Crystal  Symmetry  Functional  Result
K2Zn3SnAs4  Cm  ML-DFT-r2SCAN  ε_2^inter(1 eV) 1.25
ordered Rb2Te1.5S1.5  P1  ML-r2SCAN+rVV10  predicted E_g^dir 1.21 eV
RbBaCuF6  P312  ML-DFT-r2SCAN  predicted E_g^dir 2.40 eV
BaAu5Zn2  Immm  ML-DFT-r2SCAN  ρλ along the worst axis 21.2 ×10⁻¹⁶ Ω m²
BaLu2O4  Cmcm  ML-r2SCAN shifted to the HSE06 gap  real part of the complex refractive index at 589 nm 1.99
CaAl2Ni8Au  Cm  ML-DFT-r2SCAN  spin polarization P at the Fermi energy -46 %
Si0.71875Ge0.28125/Si0.28125Ge0.65625Sn0.0625 interface, pseudomorphic on Si0.25Ge0.75(001)  -  ML-HSE06+SOC  predicted energy gap of Si0.28125Ge0.65625Sn0.0625 0.80 eV
WN(0001) on top of Ga2AsP(100) [zincblende (110)], lattice match 4  -  ML-r2SCAN+rVV10  minimum distance across the interface d_min 2.37 Å